# Values estimated by a neural network for possibly hypothetical materials

(110) tetragonal CaLaAlO4 surface [I4mm, No. 107] / ML-r2SCAN+rVV10 / IP: 5.98 eV